Estimated by a model fitted to DFT

rhombohedral LaAlO3, defect pair of Lu at the Al position and C at the La position (Lu_Al–C_La); ML-estimated HSE (remark: shallow levels aren't counted); E(+/-) - E_VBM 3.44 eV
ferroelectric orthorhombic HfO2, defect pair of an interstitial H atom and Ca at the Hf position (H_i–Ca_Hf); ML-estimated HSE (remark: shallow levels aren't counted); E(+/-) - E_VBM 0.98 eV
BN in F-43m, defect pair of an interstitial C atom and P at the B position (C_i–P_B); estimated HSE (remark: shallow levels aren't counted); E(+/0) - E_VBM 2.97 eV
wurtzite AlN, defect pair of Sc at the Al position and Re at the Al position (Sc_Al–Re_Al); ML-HSE (remark: shallow levels aren't counted); E(+/0) - E_VBM 3.22 eV